Surrogate-model predictions for known or invented materials (not calculations):

We ran ML-r2SCAN+rVV10 and r2SCAN on InGaTe$_{3}$ [Cc, #9] and found that its total infrared intensity is 714 km/mol. When CaB$_{2}$Se$_{4}$ [Cccm, #66] is calculated with ML-r2SCAN meta-GGA, the total infrared intensity is 2841 km/mol. When K$_{2}$U$_{3}$TeSeO$_{14}$ [Pbca, #61] is calculated with ML-r2SCAN meta-GGA, the total infrared intensity is 17035 km/mol. When Zn$_{3}$O$_{2}$F$_{2}$ [P2$_{1}$/c, #14] is calculated with ML-r2SCAN and HSE06, the total infrared intensity is 2475 km/mol.